Values estimated by a neural network for possibly hypothetical materials (not first-principles results).

When NbZn2 (P63/mmc) is calculated with ML-r2SCAN, the single-crystal elastic constant C11 is 280 GPa.